Estimates, from a fitted model

Actually the ML-estimated band gap of Fe2CaMoO6 is 1.16 eV. Actually the ML-estimated Debye temperature of Nd0.25Y0.75Pd2Pb is 190 K. Actually the ML-estimated electronic permittivity of PbZr0.17Ti0.83O3 is 5.9. Actually the ML-estimated Debye temperature of Al5Fe is 520 K.